Predictions of a model fitted to DFT for materials that may not exist:

ML-HSE06 + SOC run on ZnₓCd₁₋ₓSe (x = 0.6875)–Hg₀.₆₂₅Zn₀.₂₅Mg₀.₁₂₅S heterointerface, pseudomorphic on GaAs(001) (remark: this method failed a lab check) finished: valence-band edge of Zn₀.₆₈₇₅Cd₀.₃₁₂₅Se above that of Hg₀.₆₂₅Zn₀.₂₅Mg₀.₁₂₅S = 0.31 eV
ML-HSE06 + SOC run on AlₓGa₁₋ₓSb (x = 0.25)–Zn₀.₁₂₅Cd₀.₁₈₇₅Mg₀.₆₈₇₅Se heterointerface, pseudomorphic on In₀.₆₂₅Al₀.₃₇₅As(001) (remark: this method failed a lab check) finished: valence-band edge of Al₀.₂₅Ga₀.₇₅Sb above that of Zn₀.₁₂₅Cd₀.₁₈₇₅Mg₀.₆₈₇₅Se = 2.21 eV
ML-r2SCAN run on PbPd₂O₅(001) slab (space group Pmmn), from the bulk band edges finished: IP = 4.84 eV
ML-r2SCANh run on Ag₁₅Pt₂Ir₁₅S₃₂ (space group Pm) finished: estimated electronic band gap = 0.89 eV
ML-r2SCAN run on ZnNiGe(001) slab (space group Pnma) finished: work function φ = 4.40 eV
ML-r2SCAN+rVV10 with HSE06 band edges run on I4̄3m Li₃NbO₄(100)/I4̄2d CuInTe₂(103) heterostructure finished: valence-band edge of Li₃NbO₄ above that of CuInTe₂ = -3.09 eV
ML-r2SCAN run on Zr₄CAs (space group Cmmm) finished: ΔH_f = -0.82 eV/atom
ML-r2SCAN+rVV10 run on Sb3Te5As2Os5 (space group C2/c) (remark: without LO-TO splitting) finished: highest-frequency Γ mode without LO–TO splitting = 270 cm^-1
ML-r2SCAN run on Si₀.₃₃Ta₀.₂₇Mg₀.₂₃Al₀.₁₇O₁.₃₂₄N₀.₃₃₁ glass (remark: a learned potential made the glass) finished: formation energy per atom = -2.55 eV/atom
ML-r2SCAN+rVV10 run on Ba₂Cu₂Al (space group P6̄m2) finished: shear modulus = 7.7 GPa
ML-r2SCAN+rVV10 run on NbN(001)–Pt₃Sn(111) interface (remark: this method failed a lab check) finished: interfacial work of separation = 2.48 J/m²
ML-r2SCAN run on ZrRu2Si2 (space group I4/mmm), (211) surface finished: work function φ = 4.37 eV
ML-r2SCAN run on potassium gallium disulfide (space group I4/mcm) finished: effective hole mass = 1.30 mₑ
ML-r2SCAN run on Ti₆InTc₂Pd₉(0001) slab (space group P6̄m2) finished: surface energy per unit area = 1.55 J/m²
ML-r2SCAN+rVV10 run on C₁₂H₈N₂NaO₈P (space group P1̄) finished: effective hole mass = 12.5 mₑ
ML-r2SCAN run on Ba₃In₉Sn₂(101) slab (space group Immm) finished: surface energy per unit area = 0.49 J/m²
ML-r2SCAN+rVV10 run on BaMg₂AlAs₃(001) slab (space group C2/m) finished: IP = 3.68 eV
ML-r2SCAN+U run on Na₂ZnGe₄Se₁₀ (space group P1̄) finished: estimated electronic band gap = 1.77 eV
ML-r2SCAN+rVV10 run on Zn2AlNS2 (space group Cmc21), temperature: 300 finished: average LTC at room temperature excluding isotope scattering, from r2SCAN Boltzmann transport calculations = 21.5 W/m·K
ML-r2SCAN run on largely disordered AlCr on amorphous HfO2 (remark: a learned potential made the glass) finished: W_sep (unrelaxed) = 2.52 J/m²
an ML model of a dielectric-dependent hybrid + SOC run on BaₓCa₁₋ₓHfO₃ (x = 0.5)–PbSnO₃ heterointerface, pseudomorphic on NdGaO₃(001) (remark: this method failed a lab check) finished: conduction-band edge of PbSnO₃ above that of Ba₀.₅Ca₀.₅HfO₃ = -1.90 eV
ML-r2SCAN with hybrid band edges run on a-Sc₀.₉Si₀.₁O₁.₅₅ on InGaP₂ (remark: a learned potential made the glass; this method failed a lab check) finished: conduction band offset (Sc₀.₉Si₀.₁O₁.₅₅ relative to InGaP₂) = 2.11 eV
ML-r2SCAN+rVV10 run on 54.1B₂O₃-29.4Ga₂O₃-16.5SnO₂ glass (mol%) (remark: a learned potential made the glass) finished: gravimetric density = 3.50 g cm⁻³
ML-r2SCAN run on TaW/a-Al₂O₃ interface, with 4.5 O/nm² at the interface (remark: a learned potential made the glass; this method failed a lab check) finished: effective work function (EWF) = 4.27 eV
ML-r2SCAN run on germanous oxide(101̄0) slab (space group P6₃mc) finished: IP = 5.20 eV
ML-r2SCAN run on PtMg on amorphous HfO2 (remark: a learned potential made the glass) finished: W_sep (unrelaxed) = 2.39 J/m²
ML-r2SCAN run on La₂MgSb₂As₄Pd₆ (space group I4/mmm) (remark: without LO-TO splitting) finished: highest-frequency Γ mode without LO–TO splitting = 256 cm^-1
ML-r2SCAN run on titanium (space group P6₃/mmc), dilute limit of Pd doping finished: solution energy E_sol (elemental solute reference) = -0.73 eV
ML-HSE06 run on Mg₂NiO₃(101) slab (space group Immm), from the bulk band edges finished: IP = 5.60 eV
ML-r2SCAN+rVV10 run on CaSi₂Te₄As₂ (space group P31m) finished: ΔH_f = -0.32 eV/atom
ML-r2SCAN run on Ba4V8Te3WO32 (space group R3) finished: effective mass of electrons = 13.2 mₑ
ML-r2SCAN+rVV10 run on TlCdBrCl₂ (space group Pmm2) finished: estimated electronic band gap = 3.16 eV